All results below come from a machine-learned surrogate that estimates what the named method would give; none is a calculation or measurement. Some random noise has been added.

For a vacant site bordered by one Al in substitutional positions in germanium after capturing the Ti interstitial, the estimated HSE06 attachment energy (one extra neutral interstitial joining a neutral cluster, positive if bound) is 2.42 eV.
System: the nearest-neighbour configuration of substitutional As on the Si site and the La-on-Si substitution in SiGe, ordered as zinc blende (the real alloy is random); functional: estimated HSE06; association energy (energy released on pairing, with all species neutral): 1.74 eV.
The estimated HSE06 data give the overall cluster binding energy (all species neutral, positive when more stable than the fully separated parts) for the vacancy-dopant cluster ZnPV in Ge (Fd-3m) as about 2.6 eV.
What does estimated HSE06 give for the pairwise binding energy of one Zr atom in place of a host Ge atom adjacent to one Mg atom in place of a host Ge atom in SiGe, ordered as zinc blende (the real alloy is random) (remark: all defects neutral)? 1.5 eV.
Estimated HSE06 | the Sc interstitial attached to the vacancy-dopant cluster ZnV in silicon (remark: all defects neutral) | binding energy of the added interstitial | about 3.9 eV
The defect-pair binding energy that estimated HSE06 assigns to germanium with Pt at an interstitial site sitting right next to a single Mo atom replacing Ge (remark: all defects neutral) is 2.3 eV.
When the dopant-decorated vacancy SbCV in silicon is treated with estimated HSE06, the full dissociation energy (cost of separating the cluster into a vacancy and individual dopants, all neutral) is 2.45 eV.
For Ag at an interstitial site with S at an interstitial site as its nearest neighbour in germanium, estimated HSE06 gives the defect binding energy (pair and separate parts all uncharged, positive means bound) as about 1.0 eV.
We consider the Se2V cluster in germanium after capturing Ni at an interstitial site (remark: all defects neutral), for which the estimated HSE06 binding energy of the added interstitial is 2.40 eV.
The defect-pair binding energy obtained with estimated HSE06 for an extra Nb atom between lattice sites paired with Hf substituting for Ge at nearest-neighbour distance in Ge (Fd-3m) (remark: all defects neutral) is 1.28 eV.
